Compound  Space group  Case  Theory  Remark  Result
trigonal MgSb₄Te₇  P3̄m1  -  ML-vdW-DF3-opt2  -  E_form -0.24 eV/atom
monoclinic Y₂NiSnSe₆  P2₁/m  (110) surface  ML-r2SCAN+rVV10  -  surface energy per unit area 0.55 J m⁻²
orthorhombic MgHg₂Te₃  Cmc2₁  Nd-for-Hg substitution, in the growth regime where the defect forms most readily  ML-r2SCAN+rVV10 with HSE06 band edges  further charges may be stable  defect formation energy at mid-gap 1.12 eV
face-centered tetragonal In  -  Ir in dilute solid solution  ML-r²SCAN  -  solution energy relative to the elemental solute 0.75 eV
monoclinic PdCu₅Zn₄  C2/m  -  ML-r²SCAN  -  G 40.2 GPa
amorphous P₀.₉Be₀.₁O₂.₃₅/single-layer WSe₂ interface  -  -  ML-r2SCAN with hybrid band edges  a learned potential made the glass; this method failed a lab check  conduction band discontinuity ΔEc (positive if higher in P₀.₉Be₀.₁O₂.₃₅) 1.89 eV
YMg3Hf12C4N12  Fmm2  -  ML-r²SCAN  -  bulk modulus B0 242 GPa
a-SiO₂/(B,Pa)Ox/a-HfO₂ (B:Pa = 75:25 in the interlayer)  -  -  ML-r²SCAN  a learned potential made the glass; this method failed a lab check; the HfO2 is largely crystalline  Vt shift -0.219 V